Surrogate-model predictions

{"formula": "Sr3SnO(110)/YNi2(110) interface", "xc": "ML-predicted r2SCAN+rVV10", "interface separation energy [J m-2]": 2}
{"formula": "Nb3B4(001)/Sm2O2S(01-11) interface", "xc": "ML-predicted r2SCAN+rVV10", "remark": "this method failed a lab check: work of separation", "interface separation energy [J m-2]": 2.1}
{"formula": "Os(10-10)/Ag3PO4(100) interface", "xc": "ML-predicted r2SCAN+rVV10", "remark": "this method failed a lab check: work of separation", "interface separation energy [J m-2]": 2.2}
{"formula": "Nb(110)/RuB2(210) (ruthenium diboride type) stack", "xc": "ML-predicted r2SCAN+rVV10", "remark": "this method has passed no lab check, and failed one on pairs that react", "work of interfacial separation per unit area [J m-2]": 4.5}